Surrogate-model predictions

Compound	Theory	Work of separation [J/m²]
Fd-3m LaMg2(100) on P4/mmm MnPd(001)	surrogate r2SCAN+rVV10	2.67